Estimates for ideal, clean interfaces

Th(100) on a Cs2TeCl6(110) substrate
functional: ML-predicted r2SCAN+rVV10
remark: this method failed a lab check: work of separation
interfacial work of separation: 2.38 J/m²

Fm-3m Ir(100) on Pm-3m NdZn(100)
functional: ML-predicted r2SCAN+rVV10
interfacial work of separation: 4.72 J/m²

P42/mnm GeO2(110) on Fddd InOF(101)
functional: ML-predicted r2SCAN+rVV10
interfacial work of separation: 1.34 J/m²

Cu(110) on a PdHg(101) substrate
functional: ML-predicted r2SCAN+rVV10
interfacial work of separation: 2.55 J/m²

InGaO3(0001) on a HoN(100) substrate
functional: ML-predicted r2SCAN+rVV10
interfacial work of separation: 1.54 J/m²

Nb3B2(100) on an Ar(110) substrate
functional: ML-predicted r2SCAN+rVV10
remark: this method failed a lab check: work of separation
interfacial work of separation: 0.17 J/m²

Ni(001)/Ta2C(0001) (anti-CdI2 type) stack
functional: ML-predicted r2SCAN+rVV10
remark: this method has passed no lab check, and failed one on pairs that react
interfacial work of separation: 5.67 J/m²

P42/mnm RuO2(100) on C2/m CuAl(11-2)
functional: ML-predicted r2SCAN+rVV10
interfacial work of separation: 2.76 J/m²

Pnma Pt3Ge2(100) on R-3m LiPb(11-20)
functional: ML-predicted r2SCAN+rVV10
interfacial work of separation: 2.16 J/m²

Pm-3m TiIr3(111) on Fm-3m HfN(100)
functional: ML-predicted r2SCAN+rVV10
interfacial work of separation: 3.62 J/m²

R-3m MgAl2Se4(0001) on F-43m AlP(111)A
functional: ML-predicted r2SCAN+rVV10
interfacial work of separation: 0.32 J/m²

Au(001)/HfSi(111) (FeB type) stack
functional: ML-predicted r2SCAN+rVV10
remark: this method has passed no lab check, and failed one on pairs that react
interfacial work of separation: 2.95 J/m²

hexagonal Co(0001) on a CuGaS2(101) substrate
functional: ML-predicted r2SCAN+rVV10
remark: this method failed a lab check: work of separation
interfacial work of separation: 1.91 J/m²

F-43m CdS(110) on R-3m TlBiS2(10-14)
functional: ML-predicted r2SCAN+rVV10
interfacial work of separation: 0.71 J/m²

Im-3m K(100) on P-4m2 Si3Ge(112) [diamond structure (110)]
functional: ML-predicted r2SCAN+rVV10
remark: this method failed a lab check: work of separation
interfacial work of separation: 1.27 J/m²

Fm-3m PaAs(100) on Fd-3m ZnGa2O4(100)
functional: ML-predicted r2SCAN+rVV10
remark: this method failed a lab check: work of separation
interfacial work of separation: 3.32 J/m²